Estimates, from a fitted model

For each compound: ML-estimated band gap energy [electronvolts]; ML-estimated bulk modulus B [GPa]; ML-estimated formation energy [eV/atom]; ML-estimated total thermal conductivity [W/(cm K)]
Ca₂SiS₄ (Cmmm) | 3.71 47 -1.80 0.0261
Ce₂PbS₄ | 1.45 66 -1.91 0.0092
Rb₀.₉₅Cs₀.₀₅F | 10.04 28 -2.87 0.0150
MgNb₀.₉Ta₀.₁Se₃ | 0.77 57 -1.12 0.0128
MnSi₀.₉Zr₀.₁N₂ | 3.28 170 -1.04 0.096
Sr₂CdGeTe₄ | 1.28 35 -1.06 0.0056
Cs₂BaPb₃O₈ | 1.83 62 -1.53 0.0117
KV2B3S10 | 1.55 22 -0.79 0.0183
Ba₃SbS₄Cl | 2.71 34 -1.91 0.0081
CsNi₂Mo₂H₃O₁₀ | 2.79 41 -1.66 0.0208
Ge₀.₇₅Sn₀.₂₅S₂ | 3.10 20 -0.46 0.0260
MgCu0.095Ag0.855Sb | 0.48 54 -0.28 0.0306
PtSe | 0.76 100 -0.32 0.113
Na₂Y₀.₀₆H₅.₉₄PtO₆ | 2.91 44 -1.23 0.0188
Cs₃NaGe₃Te₈ | 1.06 13 -0.63 0.00462
RbBeAg₅Te₃S | 1.26 38 -0.38 0.00209
CsTi₀.₁₉W₁.₈₁O₆ (Fd-3m) | 3.23 90 -2.34 0.0158
Ca₃Co₇Si₂S₃O₁₁ | 2.43 90 -1.99 0.0259
NaCd₉AgHg₄Te₁₄ | 0.90 35 -0.39 0.0063
RbBa₄Si₃Se₉I₃ | 2.84 22 -1.49 0.00482
Cs₆ZnTe₃I₂₀ | 1.49 13 -0.86 0.00376
Cs₂SiBi₄S₉ | 1.50 25 -0.68 0.00427
NaYb₂F₇ | 5.36 71 -4.00 0.0232
Ca₂SrOsO₆ | 0.68 130 -2.52 0.0245
Cu₀.₄₂Bi₁.₆Sb₀.₄Se₃ | 0.61 41 -0.31 0.0061
SrLiBiS₃ | 1.43 42 -1.32 0.0077
BaV₀.₄Ta₁.₆SeO₈ | 3.33 63 -2.58 0.0154
Fe₀.₉₂Mn₀.₀₈PSe₃ | 1.37 34 -0.34 0.0478
Rb₀.₉Cs₀.₁FeTiS₃ | 0.69 30 -1.32 0.0124
Cs₃Bi₁.₅Sb₀.₅Br₉ (P-3m1) | 2.48 13 -1.34 0.00236
BeSiAs2 | 1.70 90 -0.29 0.63
Li₄ZnTeO₆ | 4.35 100 -1.98 0.0227